Surrogate-model predictions:

Compound; Space group; Theory; Result
Cs₂KPaSe₄; Cm; ML-r2SCAN+SOC; spin splitting of the conduction band 7 meV
Li₅BaSi₃O₉; P6₃mc; ML-DFT (r2SCAN); E-modulus 130 GPa
Ti₂O₃(SO₄); Ccce; ML-r2SCAN+rVV10; elastic modulus c13 85 GPa
YCr(BO₃)₂; R3̄; ML-r2SCAN+U; electron mass m* in the basal (ab) plane 2.0 mₑ